Provenance: each value below was estimated by a machine-learned model emulating the named method, and none was calculated or measured. Some random noise has been added.

Our surrogate HSE06 estimate of the pair binding energy for a pair of adjacent defects in silicon comprising substitutional Ru on the Si site and a single F atom replacing Si (remark: all defects neutral) is 2.38 eV.
Surrogate HSE06 | the nearest-neighbour configuration of one Si atom in place of a host Mo atom and the Li adatom in monolayer MoTe2 | neutral-pair binding energy | about 1.9 eV
The surrogate r2SCAN result for the relaxed work of separation (impurity left on the energetically preferred surface) of La2O3(0001) (A-type sesquioxide structure) coated with CuZn(110), with 6.4 O atoms per square nanometre at the boundary (remark: not checked against measurements) is 1.06 J/m².
Method: surrogate r2SCAN; property: relaxed adhesion energy (work per area to split the interface, minimized over which surface keeps the impurity); structure: Cu(111) in contact with Sr-ended SrZrO3(101) (orthorhombic perovskite structure) across an interface containing 3.0e14 atoms/cm² of B (remark: not checked against measurements); value: 1.68 J/m2.
The relaxed work of separation (impurity left on the energetically preferred surface) that surrogate r2SCAN+rVV10 assigns to the Al(001)/ζ-Fe2N-type Mo2C(110) interface after the addition of Mg impurities at 1.3e15 cm⁻² (remark: this method has passed no lab check, and failed one on pairs that react) is 1.8 J/m².
Note on Ge at a site normally held by Si located at the Si(001)/amorphous CaO boundary (remark: an idealized interface; a learned potential made the glass): bulk-to-interface transfer energy (dopant energy at the best interface site minus that in the semiconductor) with surrogate r2SCAN is -0.10 eV.
[surrogate HSE06] The pair binding energy (neutral charge states, negative if unbound) for the nearest-neighbour pair of an extra Pd atom between lattice sites and S at a site normally held by O in MgO (Fm-3m) is 0.36 eV.
The surrogate r2SCAN+rVV10 prediction for the work of separation (relaxed, with the impurity staying on whichever surface gives the lower energy) of a layer of Ag(001) on a substrate of rock salt-type ZrN(001) with 10.5 Cl atoms per square nanometre sandwiched between them (remark: this method has passed no lab check, and failed one on pairs that react) is about 1.1 J/m2.
